Surrogate-model predictions

At the ML-HSE06 hybrid DFT level, the K$_{\mathrm{i}}$-V$_{\mathrm{C}}$ associate in 3C-CSi in F$\bar{4}$3m, #216 (remark: shallow levels aren't counted) shows a (3+/2+) level relative to the valence band maximum of 0.92 eV.
According to estimated HSE06 hybrid DFT, the V$_{\mathrm{Ga}}$-Mo$_{\mathrm{Ga}}$ associate in monoclinic Ga$_2$O$_3$ (remark: shallow levels aren't counted) has an acceptor ionization energy (0/-) of 2.72 eV.
According to estimated HSE06 hybrid DFT, Si on Al's site next to interstitial N in α-Al2O3 in R-3c (remark: shallow levels aren't counted) has a (+/0) level relative to the valence band maximum of 3.08 eV.
At the estimated HSE06 hybrid DFT level, the Cu$_{\mathrm{i}}$-Na$_{\mathrm{Si}}$ associate in quartz (O$_2$Si) in P3$_2$21, #154 (remark: shallow levels aren't counted) shows a (2+/+) level relative to the valence band maximum of 0.19 eV.
According to estimated HSE06 hybrid DFT, the Li$_{\mathrm{i}}$-Ti$_{\mathrm{O}}$ associate in anatase O$_2$Ti (remark: shallow levels aren't counted) has a (7+/5+) level relative to the valence band maximum of 2.21 eV.
According to ML-HSE06 hybrid DFT, the Mn$_{\mathrm{i}}$-Cr$_{\mathrm{i}}$ associate in baddeleyite (O$_2$Zr) (remark: shallow levels aren't counted) has a (3+/2+) level relative to the valence band maximum of 2.57 eV.
At the ML-HSE06 hybrid DFT level, the Ga$_{\mathrm{Hf}}$-Fe$_{\mathrm{Zr}}$ associate in ordered Hf$_{0.5}$Zr$_{0.5}$O$_2$ in Pc, #7 (ordered alloy) (remark: shallow levels aren't counted) shows a (2-/3-) level relative to the valence band maximum of 3.37 eV.
At the ML-estimated HSE06 hybrid DFT level, the Mo$_{\mathrm{Al}}$-Be$_{\mathrm{Al}}$ associate in w-AlN (remark: shallow levels aren't counted) shows a (-/2-) level relative to the valence band maximum of 5.19 eV.
At the ML-estimated HSE06 hybrid DFT level, the N$_{\mathrm{i}}$-Li$_{\mathrm{Ga}}$ associate in wurtzite GaN in P6$_3$mc, #186 (remark: shallow levels aren't counted) shows an acceptor ionization energy (0/-) of 1.58 eV.
According to ML-estimated HSE06 hybrid DFT, the P$_{\mathrm{O}}$-In$_{\mathrm{Hf}}$ associate in monoclinic HfO$_2$ (remark: shallow levels aren't counted) has a (4+/2+) level relative to the valence band maximum of 2.17 eV.